Y3Be2Si2Sb4IrRh5 (space group Cm); ML-r²SCAN; intraband plasma frequency 3.31 eV